Machine-learning estimates, not calculations

estimated HSE06 predicts that a Na atom at an interstitial site next to a Si atom at an interstitial site in silicon has a Fermi-level-dependent binding energy at the conduction band's bottom of 1.23 eV.
surrogate HSE06 predicts that the As_O-Be_Ce pair in fluorite CeO2 (remark: shallow levels aren't counted) has a ε(+5/+3) − E_V of 1.28 eV.
surrogate HSE06 predicts that Ga on interstitial sites with charge +1 in WS2 (P63/mmc) (bulk 2H) has a diffusion barrier of 1.28 eV.
ML-predicted HSE06 predicts that the 1NN complex of the Li_Si substitutional defect with one Cl atom in an interstitial position in zircon-type ZrSiO4 has a binding energy (positive if they attract) (Li_Si(+1) + Cl_i(+1) → Li_Si–Cl_i(+2)) of 1.7 eV.
ML-estimated HSE06 predicts that a nearest-neighbor pair of an extra, interstitial Cr atom and substitutional Sr on the Zr sublattice in monoclinic ZrO2 (remark: shallow levels aren't counted) has a 0/-1 charge-state transition energy above the VBM of 3.18 eV.
ML-estimated HSE06 gives one F atom in place of a host O atom and As occupying one O site side by side in Si2N2O (Cmc21) an energy released by the reaction As_O(+1) + F_O(+1) → As_O–F_O(+2) of -0.22 eV.
ML-predicted HSE06 predicts that the nearest-neighbour configuration of La occupying one Hf site and the Cd_Hf substitutional defect in hafnon, HfSiO4 has a binding energy (positive if they attract) (Fermi level at mid-gap) of -0.54 eV.
estimated HSE06 gives a single Zn atom replacing Cd as a nearest neighbour of one F atom in place of a host Te atom in zinc-blende CdTe (remark: shallow levels aren't counted) a charge transition level (+1/-1) below the conduction band minimum of 0.04 eV.
ML-HSE06 predicts that substitutional niobium on the zinc sublattice paired with titanium substituting for indium in InGaZnO4 (P2/m) (an ordered alloy) has a binding energy (positive if they attract) (Nb_Zn(+1) + Ti_In(+1) → Nb_Zn–Ti_In(+2)) of -0.17 eV.
estimated HSE06 gives the nearest-neighbour pair of B substituting for Ge and the Be_i defect in diamond-cubic Ge (Fd-3m) an association energy for B_Ge(-1) + Be_i(0) → B_Ge–Be_i(-1) of 0.42 eV.
estimated HSE06 predicts that a nearest-neighbor pair of titanium replacing an indium atom and tantalum replacing an indium atom in zinc-blende InP (remark: shallow levels aren't counted) has a thermodynamic charge transition level (+3/+2) from the valence band of 0.5 eV.
ML-estimated HSE06 predicts that an extra Na atom between lattice sites with one S atom in place of a host O atom as its nearest neighbour in α-quartz GeO2 (P3121) has a E_B (neutral) of 0.3 eV.
ML-HSE06 predicts that a complex of scandium replacing a gallium atom and interstitial manganese in wurtzite GaN (remark: shallow levels aren't counted) has an energy of the +3/+2 transition below the conduction band bottom of 2.6 eV.
ML-estimated r2SCAN gives Ba_Zn–V_Zn pair in the -2 charge state in zinc-blende ZnSe a hopping barrier for long-range diffusion of 1.83 eV.
estimated HSE06 gives Mn_i^+2 in TiO2 (P42/mnm) (rutile) a migration barrier of 1.06 eV.
surrogate HSE06 gives a Lu_Ga substitution next to a Mn_Ga substitution in zinc-blende GaSb (F-43m) (remark: shallow levels aren't counted) a transition level above valence band (0/-1) of 0.21 eV.
ML-HSE06 predicts that Lu at a site normally held by Al next to the Cr_i defect in w-AlN has a binding energy (positive if they attract) (Fermi level at the conduction band's bottom) of 0.76 eV.
estimated HSE06 predicts that a single As atom replacing Si with Fe at an interstitial site as its nearest neighbour in 4H-SiC (P63mc) has a binding energy (positive if they attract) (between neutral defects) of 0.13 eV.
surrogate HSE06 predicts that the Na_Hf-Ta_Hf complex in monoclinic HfO2 has a fixed-charge binding energy for Na_Hf(0) + Ta_Hf(+1) → Na_Hf–Ta_Hf(+1) of 0.18 eV.
ML-estimated HSE06 predicts that the +1 state of vacancy-assisted P on Zn sites (with V_Zn) in ZnO (wurtzite) has a rate-limiting migration barrier of 2.96 eV.
surrogate DFT-HSE06 predicts that Se on As's site next to interstitial vanadium (V, which isn't a vacancy) in zinc-blende GaAs (F-43m) (remark: shallow levels aren't counted) has a (+1/0) charge transition level above the VBM of 1.15 eV.
ML-predicted HSE06 predicts that the N_O-Cl_i pair in wurtzite BeO has an energy released by the reaction N_O(+1) + Cl_i(+1) → N_O–Cl_i(+2) of 1 eV.
surrogate HSE06 gives the nearest-neighbour pair of Sn occupying one C site and the Cr interstitial in diamond a binding energy evaluated at mid-gap of 0.69 eV.
estimated HSE06 predicts that a single C interstitial as a nearest neighbour of Au occupying one Si site in SiGe, ordered as zinc blende (the real alloy is random) (remark: shallow levels aren't counted) has a -1/-2 thermodynamic level (from VBM) of 1.02 eV.